This document contains no calculations or measurements, only machine-learned estimates of what each named method would give. Some random noise has been added.

For the total binding energy (energy released on assembling the neutral cluster from isolated neutral defects) for a vacancy with one In and one C on neighbouring lattice sites in diamond cubic Si (Fd-3m), the ML-predicted HSE06 hybrid DFT value is 2.8 eV.
The ML-predicted HSE06 hybrid DFT value of the association energy (neutral defects, isolated defects minus complex) for the W_i–H_i center in diamond cubic elemental silicon (Fd-3m) is 1.4 eV.
For a single B interstitial attached to a monovacancy with three Sb substituted in its first shell in Ge, the interstitial trapping energy (energy before capture minus energy after, neutral charge states throughout) at the ML-predicted HSE06 hybrid DFT level of theory is about 3.7 eV.
The ML-predicted HSE06 hybrid DFT result for the binding energy (positive if they attract) (between neutral defects) of Zr on Ge's site next to interstitial Mo in diamond-cubic Ge (Fd-3m) is 1.71 eV.
In ML-predicted HSE06 hybrid DFT, the Eb (neutral defects, positive if bound) associated with Cr on Si's site next to Nb on Si's site in diamond cubic Si (Fd-3m) is about 3.0 eV.
ML-predicted HSE06 hybrid DFT puts the sequential binding energy (energy with which the preformed neutral cluster holds one further neutral interstitial) for an interstitial Cu atom bound to a monovacancy with one Sn substituted in its first shell in α-germanium at 2.80 eV.
According to ML-predicted HSE06 hybrid DFT, the E_b (neutral pair from neutral constituents, positive means attraction) for Au on Si's site next to Cl on Si's site in diamond cubic Si (Fd-3m) equals 2.19 eV.
System: the F_{i}-Y_{Si} associate in diamond cubic elemental silicon; functional: ML-predicted HSE06 hybrid DFT; association energy (energy released on pairing) for neutral defects: 2.19 eV.
When a silver–boron defect pair (Ag$_\text{Si}$–B$_\text{Si}$) in zincblende Si$_{0.5}$Ge$_{0.5}$ (F-43m, ordered alloy structure) is treated with ML-predicted HSE06 hybrid DFT, the E$_b$ (> 0 is attractive) for neutral defects is about 0.5 eV.
Turning to a complex of a substitutional Na dopant and a substitutional Mg dopant in diamond-cubic Ge, the ML-predicted HSE06 hybrid DFT binding energy (positive if they attract) (between neutral defects) amounts to about 2.2 eV.
If you need the complex binding energy (neutral pair from neutral constituents, energy released on pairing) for an interstitial vanadium atom neighboring a substitutional Fe dopant in Ge, ML-predicted HSE06 hybrid DFT gives 2.7 eV.
System: Fe on Ge's site next to interstitial Li in diamond-cubic Ge (Fd-3m); functional: ML-predicted HSE06 hybrid DFT; complex binding energy (neutral pair from neutral constituents, > 0 is attractive): 1.4 eV.
The capture energy (drop in energy on adding one neutral interstitial to the neutral cluster) for O at an interstitial site trapped by a vacant site bordered by four Be in substitutional positions in diamond-cubic Ge, according to ML-predicted HSE06 hybrid DFT, is about 3.82 eV.
Our ML-predicted HSE06 hybrid DFT estimate of the pair binding energy (energy released on pairing) for neutral pair from neutral constituents for interstitial Al next to interstitial Ni in zinc-blende SiGe (F-43m, an ordered alloy) is about 0.7 eV.
